Approximate values from a learned model for known or invented materials (not simulated directly)

* amorphous Zn66La34 oxide: ML-r2SCAN with HSE06's shift (remark: a learned potential made the glass; this method failed a lab check) estimated Tauc gap 3.33 eV
* AgGeSiP3 [#8]: ML-r2SCAN+D4 shear modulus 41.2 GPa
* ML Bi2Te3 on a Zr(0001) electrode: ML-r2SCAN+rVV10 unrelaxed work of separation 3.52 J/m²
* Th8Tc3Se4S [#140]: ML-r2SCAN+rVV10 formation energy -1.22 eV/atom
* MnCo [#67], (111) surface: ML-r2SCAN surface energy 2.26 J/m2
* CuHf2O5 [#48]: ML-r2SCAN electronic permittivity by r2SCAN 5.02
* GeAsN3 [#4]: ML-HSE06 estimated band gap 4.01 eV
* triclinic In4Sn3O12(001) contacted by rhombohedral SrSn2As2(0001), fit 2: ML-r2SCAN+rVV10 with HSE06 band edges (remark: this method failed a lab check) electron barrier -0.47 eV
* magnesium germanium nitride (MgGeN2) [#115], temperature: 300: ML-r2SCAN+rVV10 mean lattice thermal conductivity with one isotope of each element at 300 K by the Boltzmann equation in r2SCAN 120 W/(m K)
* Na10Hf2TcO4F15 [#161]: ML-r2SCAN shear modulus 26.1 GPa
* Na3TlCu2O6 [C2/m]: ML-DD-RSH-CAM with spin-orbit coupling estimated band gap 3.10 eV
* BaSr3OTe3 [P2/m]: ML-HSE06 estimated band gap 2.53 eV
* LaAl5 [#191], (10-11) surface: ML-r2SCAN surface energy 1.02 J/m2
* Ca2Ti3O8 [#65]: ML-r2SCAN, quasi-harmonic to first order mean linear thermal expansion at 300 K by r2SCAN 11.4 10⁻⁶/K
* Pt3Sn/F-terminated diamond(110): ML-r2SCAN with HSE06 band edges (remark: this method failed a lab check) electron barrier 1.15 eV
* CaAl2O4 [Ama2]: ML-r2SCAN electron effective mass 0.48 m_e
* Si28.7Y10.1O38.6N22.6 glass: ML-r2SCAN (remark: a learned potential made the glass) static dielectric constant 9.5
* (Te0.42Hf0.4Si0.18)O2 glass: ML-r2SCAN with HSE06's shift (remark: a learned potential made the glass; this method failed a lab check) estimated Tauc gap 4.01 eV
* CuSnO2(OH)2 [#12]: ML-HSE06 estimated band gap 3.86 eV
* KCeCdHgSe4 [#7]: ML-HSE06 estimated band gap 2.12 eV
* amorphous Sc54Sr37Si9 oxide: ML-HSE06 (remark: a learned potential made the glass) estimated gap with tail states 4.86 eV
* La4Al3Ga8Ru2Au3 [P-6m2]: ML-r2SCAN bulk modulus 96 GPa
* glassy zirconium scandium oxynitride (Sc/(Zr+Sc) = 0.42, N/(N+O) = 0.26): ML-r2SCAN+rVV10 (remark: a learned potential made the glass) formation energy -3.16 eV/atom
* Ta-La-Y-Ge-O glass (cation ratio Ta:La:Y:Ge = 53:16:16:15): ML-r2SCAN (remark: a learned potential made the glass) formation energy -3.07 eV/atom
* CuZn4S5 [Imm2]: ML-r2SCAN plasma frequency 2.36 eV
* Pb2NbO2(SeO3)2Br [#4], O_Br defect: ML-HSE06 (remark: further charges may be stable) transition level above valence band (0/-1) 1.10 eV
* ZnSr2Pt8 [R3m]: ML-r2SCAN bulk modulus 160 GPa
* rhombohedral CdCN2(11-20)/rhombohedral LaAlO3(10-14) heterostructure: ML-r2SCAN+rVV10 with HSE06 band edges valence offset (film less substrate) 1.07 eV
* YScO3/LaY0.25Sc0.75O3 heterostructure, coherently strained to (001)-oriented LaScO3: an ML model of a dielectric-dependent hybrid with spin–orbit coupling (remark: this method failed a lab check) electron barrier from the first layer into the second -0.05 eV
* Ta3SBr7 [P1], interstitial H: ML-HSE06 (remark: further charges may be stable) transition level above valence band (0/-1) 1.32 eV
* amorphous Ge14Se58Mg18Sn10: ML-r2SCAN with HSE06's shift (remark: a learned potential made the glass; this method failed a lab check) estimated Tauc gap 1.69 eV
* Mg0.1875Cd0.8125Se/InP0.6875As0.3125 heterostructure, coherently strained to (001)-oriented CdSe: ML-HSE06 with spin–orbit coupling (remark: this method failed a lab check) electron barrier from the first layer into the second -0.17 eV